# Output of a DFT surrogate for possibly hypothetical materials (not calculations)

According to ML-HSE06+SOC, Bi2Te2Se (R-3m) has an effective mass of electrons of 0.118 m_0.
According to ML-HSE06+SOC, ZnTe/In0.6875Al0.3125As0.75Sb0.25 on ZnTe(001) (remark: this method failed a lab check) has a conduction band offset Ec(In₀.₆₈₇₅Al₀.₃₁₂₅As₀.₇₅Sb₀.₂₅) − Ec(ZnTe) of -1.12 eV.
According to an ML model of the study of a defect (r2SCAN, against HSE06's band edges), a substitutional Cu impurity at the Li site (CuLi) in LiAlSi₂As₄ (I4̄) (remark: further charges may be stable) has a formation energy of the defect with the Fermi level at mid-gap, under growth conditions that favour it of 0.02 eV.
At the ML-HSE06+SOC level, the Ge/Si₀.₇₁₈₇₅Ge₀.₁₅₆₂₅Sn₀.₁₂₅ interface, (001) orientation, at the in-plane lattice constant of GaAs₀.₉₃₇₅P₀.₀₆₂₅ (remark: this method failed a lab check) shows a valence band offset Ev(Ge) − Ev(Si₀.₇₁₈₇₅Ge₀.₁₅₆₂₅Sn₀.₁₂₅) of 0.39 eV.